ML estimates for possibly hypothetical materials:

We ran ML-DFT-PBEsol on the (001) surface of Cu8Mg4Ge4V15Cl (space group Cm) and found that its surface energy is 0.56 J/m2.